Estimated by a model fitted to DFT

Crystal & Method & Remark & Result \\
\hline
body-centered cubic potassium(111)/monoclinic arsenic telluride (001) interface & ML-predicted r²SCAN+rVV10 & this method failed a lab check: work of separation & work of separation per unit area 1 J/m^2 \\
P63/mmc Ti2AlC(0001) on P6422 TaSi2(10-10) & ML-predicted r²SCAN+rVV10 & - & work of separation per unit area 4.09 J/m^2 \\
Fm-3m TaN(100) on I4/mmm Sr2ZnN2(001) & ML-predicted r²SCAN+rVV10 & this method failed a lab check: work of separation & work of separation per unit area 1 J/m^2 \\
tetragonal MnGa(001)/pyrite-type palladium diarsenide (110) interface & ML-predicted r²SCAN+rVV10 & - & work of separation per unit area 2.83 J/m^2 \\
hexagonal yttrium disilicide (10$\bar{1}$0)/orthorhombic lead bromide (001) interface & ML-predicted r²SCAN+rVV10 & this method failed a lab check: work of separation & work of separation per unit area 0.37 J/m^2 \\
interface between iridium(111) and Sr-ended strontium hafnate (101) & ML-predicted r²SCAN+rVV10 & this method failed a lab check: a work of adhesion's change between two substrates & interface separation energy 1.09 J/m^2 \\
hexagonal dysprosium(10$\bar{1}$1)/cubic vanadium nitride (100) interface & ML-predicted r²SCAN+rVV10 & - & work of separation per unit area 2.88 J/m^2 \\
body-centered cubic niobium(110)/β-TeO$_3$(0001) interface & ML-predicted r²SCAN+rVV10 & this method failed a lab check: work of separation & work of separation per unit area 6.75 J/m^2 \\